LaGa$_{2}$ on InGaP$_{2}$(110)
functional: ML-r2SCAN with HSE06 band edges
remark: this method failed a lab check
electron barrier: 0.74 eV

Y dissolved in Pt at 700 K
functional: ML-DFT (r2SCAN)
free energy of segregation to grain boundaries: -0.70 eV